VGe3Te5 (P3m1, no. 156) was studied in ML-HSE06 hybrid DFT, where its predicted band gap Eg equals 0.0 eV.
Ni5Ti(TaO4)6 (R3, no. 146) was studied in ML-HSE06 hybrid DFT, where its predicted band gap Eg equals 1.6 eV.
BaSrCd2O2S2 (P3m1, no. 156) was studied in ML-HSE06 hybrid DFT, where its predicted band gap Eg equals 3.0 eV.
KPaTe3 (I4/mcm) was studied in ML-HSEsol, where its predicted band gap Eg equals 0.9 eV.
La16CSn15O56 (P-1, no. 2) was studied in ML-HSE06 hybrid DFT, where its predicted band gap Eg equals 4.3 eV.
Within ML-G0W0 with spin-orbit coupling, NbNiIn (F-43m) is found to have a predicted band gap Eg of 0.3 eV.
Within ML-HSE06 hybrid DFT, SrCoSeO6 (C2, no. 5) is found to have a predicted band gap Eg of 3.0 eV.
Within ML-HSE06 hybrid DFT, Rb2HgI2Cl2 (P21/m, no. 11) is found to have a predicted band gap Eg of 3.2 eV.
La6AsO12 (R-3, no. 148) was studied in ML-HSE06 hybrid DFT, where its predicted band gap Eg equals 0.0 eV.
Within ML-HSE06 hybrid DFT, NaAgC2O4·8H2O (P-1, no. 2) is found to have a predicted band gap Eg of 4.6 eV.
Within ML-HSE06 hybrid DFT, C12H9LaBr2O8 (Cc) is found to have a predicted band gap Eg of 4.1 eV.
Within ML-G0W0 with spin-orbit coupling, RbZnInAs2 (C2/m) is found to have a predicted band gap Eg of 0.9 eV.